Machine-learning estimates, not calculations

surrogate HSE06 run on β-Ga2O3 (space group C2/m), N on O's site next to interstitial N finished: Eb (EF = Ev + Eg/2, positive = bound) = 1.38 eV
estimated HSE06 run on alpha-quartz SiO2 (space group P3221), Cu on Si's site next to interstitial Na finished: Eb (Cu_Si^{2-} + Na_i^{+} → (Cu_Si-Na_i)^{-}, positive = bound) = 2.92 eV
estimated HSE06 run on wurtzite AlN (space group P63mc), S on N's site next to interstitial Cl (remark: shallow levels aren't counted) finished: trap level Et − Ev (+/2+) = 2.52 eV
ML-estimated r2SCAN run on polar orthorhombic hafnia, interstitial nitrogen diffusion, +5 charge state finished: migration barrier = 1.06 eV
ML-predicted r2SCAN run on bixbyite indium(III) oxide, diffusion of the W_In-V_In complex, neutral finished: migration barrier = 3.09 eV
ML-predicted HSE06 run on sapphire (aluminum oxide), defect pair of a tungsten substitutional on aluminum and a sulfur substitutional on oxygen finished: Eb (p-type limit, EF = Ev, positive = bound) = -2.68 eV
ML-HSE06 run on α-SnO (space group P4/nmm), P on Sn's site next to interstitial Li finished: Eb (neutral pair from neutral constituents, positive = bound) = 0.92 eV
ML-predicted HSE06 run on wurtzite zinc(II) oxide, defect pair of a copper substitutional on zinc and an arsenic substitutional on zinc finished: Eb (As_Zn^{2+} + Cu_Zn^{0} → (As_Zn-Cu_Zn)^{2+}, positive = bound) = 0.36 eV
ML-predicted HSE06 run on hexagonal boron nitride, defect pair of a tantalum substitutional on boron and a silicon substitutional on nitrogen finished: Eb (p-type limit, EF = Ev, positive = bound) = 0.03 eV
ML-HSE06 run on monoclinic zirconium dioxide (space group P21/c, #14), defect pair of a selenium substitutional on oxygen and a molybdenum substitutional on zirconium finished: Eb (neutral pair from neutral constituents, positive = bound) = 0.45 eV
ML-estimated HSE06 run on beta-silicon nitride, defect pair of a carbon substitutional on nitrogen and an arsenic substitutional on nitrogen finished: Eb (As_N^{0} + C_N^{-} → (As_N-C_N)^{-}, positive = bound) = 0.13 eV
ML-estimated HSE06 run on anatase TiO2 (space group I41/amd), As on O's site next to Ba on Ti's site finished: Eb (As_O^{5+} + Ba_Ti^{2-} → (As_O-Ba_Ti)^{3+}, positive = bound) = 1.69 eV
ML-estimated r2SCAN run on 3C-silicon carbide, interstitial arsenic diffusion, -1 charge state finished: migration barrier = 1.79 eV
ML-HSE06 run on rutile germania, defect pair of a germanium vacancy and a zirconium substitutional on germanium (remark: shallow levels aren't counted) finished: trap level Et − Ev (3−/2−) = 1.84 eV
ML-HSE06 run on cubic ZnTe (zinc telluride) (space group F-43m, #216), defect pair of hydrogen in an interstitial position and a sodium substitutional on zinc (remark: shallow levels aren't counted) finished: trap level Et − Ev (2−/0) = 1.61 eV
estimated HSE06 run on hexagonal lanthana, defect pair of carbon in an interstitial position and a beryllium substitutional on lanthanum finished: Eb (Be_La^{-} + C_i^{0} → (Be_La-C_i)^{-}, positive = bound) = 1.61 eV
ML-HSE06 run on diamond cubic silicon, defect pair of cobalt in an interstitial position and chlorine in an interstitial position (remark: shallow levels aren't counted) finished: trap level Et − Ev (+/2+) = 0.57 eV
ML-estimated HSE06 run on zincblende Si0.5Ge0.5, defect pair of a tin substitutional on germanium and a sulfur substitutional on silicon, alloy in an ordered configuration (remark: shallow levels aren't counted) finished: trap level Et − Ev (+/2+) = 0.44 eV
ML-estimated HSE06 run on zincblende gallium(III) arsenide, defect pair of a beryllium substitutional on gallium and arsenic on the gallium site finished: Eb (p-type limit, EF = Ev, positive = bound) = 0.52 eV
surrogate HSE06 run on hafnon (hafnium orthosilicate), defect pair of a scandium substitutional on hafnium and a scandium substitutional on hafnium (remark: shallow levels aren't counted) finished: trap depth Ec − Et (2−/−) = 6.29 eV
estimated HSE06 run on monoclinic ordered Hf0.5Zr0.5O2 (space group Pc, #7), defect pair of an oxygen interstitial and an indium substitutional on zirconium, alloy in an ordered configuration (remark: shallow levels aren't counted) finished: trap level Et − Ev (−/+) = 1.21 eV
ML-HSE06 run on bulk 2H-tungsten diselenide, interstitial phosphorus diffusion, +1 charge state finished: migration barrier = 1.1 eV
estimated HSE06 run on zincblende zinc(II) selenide (space group F-43m, #216), defect pair of a lithium substitutional on zinc and a carbon substitutional on selenium (remark: shallow levels aren't counted) finished: trap level Et − Ev (2−/−) = 1.2 eV